Estimates for ideal, clean interfaces

formula & method & remark & work of separation [J/m²] \\
\hline
cubic NiSi₂(111) grown on hexagonal Si₃N₄(0001) & estimated r²SCAN+rVV10 & this method failed a lab check: work of separation & 2.39 \\
cubic ZrW₂(111) grown on tetragonal Hf₂Si(001) & estimated r²SCAN+rVV10 & - & 4.94 \\
hexagonal NiSb(101̄1) grown on hexagonal WN(101̄0) & estimated r²SCAN+rVV10 & - & 1.77 \\
cubic VIr₃(110) grown on trigonal Tm₂O₂S(0001) & estimated r²SCAN+rVV10 & this method failed a lab check: work of separation & 2.21 \\
tetragonal TiSb₂(101) grown on cubic NdZn(100) & estimated r²SCAN+rVV10 & - & 2.33 \\
Cmcm CaAg(010) on P212121 Ag2SiO3(011) & estimated r²SCAN+rVV10 & this method failed a lab check: work of separation & 2.48 \\
monoclinic Ta₂Te₃(201̄) grown on cubic RbI(100) & estimated r²SCAN+rVV10 & this method failed a lab check: work of separation & 0.23 \\
orthorhombic CrB₄(100) grown on hexagonal TiB₂(101̄1) & estimated r²SCAN+rVV10 & - & 4.29 \\
tetragonal ScVO₄(101) grown on orthorhombic CaSnO₃(010) & estimated r²SCAN+rVV10 & - & 1.45 \\
cubic HfIr₃(110) grown on orthorhombic FeB(210) & estimated r²SCAN+rVV10 & - & 4.65 \\
Sc(0001) on a TiSi(110) (FeB type) substrate & estimated r²SCAN+rVV10 & this method has passed no lab check, and failed one on pairs that react & 2.91 \\
tetragonal CuAlS₂(101) grown on orthorhombic LaRhO₃(001) & estimated r²SCAN+rVV10 & - & 2.04 \\
hexagonal AlTi₄N₃(0001) grown on orthorhombic GeSe(100) & estimated r²SCAN+rVV10 & this method failed a lab check: work of separation & 2.95 \\
monoclinic As₂S₃(010) grown on orthorhombic DyCl₃(010) & estimated r²SCAN+rVV10 & - & 0.21 \\
orthorhombic Ca₃Ti₂O₇(100) grown on tetragonal Cu₂CdSnS₄(001) & estimated r²SCAN+rVV10 & - & 0.81 \\
cubic Nb(110) grown on orthorhombic Al₂TiO₅(010) & estimated r²SCAN+rVV10 & this method failed a lab check: work of separation & 2 \\
R-3m Bi4Se3(0001) on P6/mmm ZrB2(0001) & estimated r²SCAN+rVV10 & - & 3.11 \\
P63/mcm Hf5Si3(10-11) on P63/mmc Be(0001) & estimated r²SCAN+rVV10 & - & 2.93 \\
cubic NbIr₃(110) grown on hexagonal NbSi₂(101̄0) & estimated r²SCAN+rVV10 & - & 6.43 \\
cubic Ir(110) grown on trigonal Hf₂N₂S(011̄1) & estimated r²SCAN+rVV10 & this method failed a lab check: work of separation & 2.62 \\
orthorhombic TiSi(001) grown on orthorhombic PdSi(111) & estimated r²SCAN+rVV10 & - & 2.81 \\
Al(111) on Sr-ended SrHfO3(010) (orthorhombic perovskite structure) & estimated r²SCAN+rVV10 & this method failed a lab check: a work of adhesion's change between two substrates & 1.11 \\
cubic Pt(110) grown on cubic V₃Si(110) & estimated r²SCAN+rVV10 & - & 7.03 \\
GaSe(0001) [P6̄m2] grown on orthorhombic Rb₂Se₃(110) & estimated r²SCAN+rVV10 & - & 0.23 \\
tetragonal MnPd(001) grown on hexagonal ZrB₂(112̄0) & estimated r²SCAN+rVV10 & - & 3.97 \\
Pa-3 ZnSe2(110) on Cc Cu2SiS3(010) & estimated r²SCAN+rVV10 & - & 0.54 \\
I4/mcm Zr2Ni(101) on Fm-3m La(100) & estimated r²SCAN+rVV10 & - & 2.36 \\
hexagonal NbSi₂(101̄0) grown on rhombohedral Ti₅Al₂C₃(0001) & estimated r²SCAN+rVV10 & - & 4.01 \\
cubic BP(110) grown on cubic KMgH₃(110) & estimated r²SCAN+rVV10 & - & 1.93 \\
Pnnm Zr2Se(010) on Im-3m V(111) & estimated r²SCAN+rVV10 & - & 3.54 \\
cubic Ni(100) grown on cubic SrTe(100) & estimated r²SCAN+rVV10 & this method failed a lab check: work of separation & 1.47 \\
cubic ScSb(100) grown on tetragonal AlInAs₂(001) [zincblende (100)] & estimated r²SCAN+rVV10 & this method failed a lab check: work of separation & 1.19 \\